Estimates, from a fitted model

# ML-estimated atomic volume [Å³ per atom]; ML-estimated total thermal conductivity [W/m·K]
Ti2Sb3 is 21.6, 4.56
Zn0.61Mn0.45Fe1.94O3.8S0.2 [#227] is 11.08, 3.93
NdInSb2 is 28.2, 13.0
H8ReN2Cl6 is 14.31, 1.42
La5ErCoO10 is 14.90, 1.85
ZnSnHgSe4 is 26.5, 1.00
NaH5C1.8B4.2VO3 is 10.27, 3.78
CsH4CPO3 is 13.61, 1.05
Dy4Ge2S3O7 is 15.03, 2.18
YH4N2 is 9.53, 3.67
CaTi(BO3)2 is 10.36, 8.0
Hf2O(AsO4)2 is 13.60, 7.7
RhC12O5 is 16.15, 7.6
Rb2HgBr6 [#225] is 33.7, 0.419
Ca4Fe2Sb5PO13 is 16.13, 1.68
K13Tl4O7 is 24.8, 1.10
Li4Bi2Se5 [#62] is 22.8, 0.68
Gd2CuIrS6 is 19.38, 2.23
SrMn(PSe4)2 [C2/m] is 26.4, 1.20
Ca(AgTe)2 is 26.8, 0.60
LaIr is 23.4, 22.4
YC8O5 is 14.94, 6.4
FeCr2ReO6 [#14] is 10.17, 5.2
Tl2Te0.99Se0.01S3 is 27.6, 0.53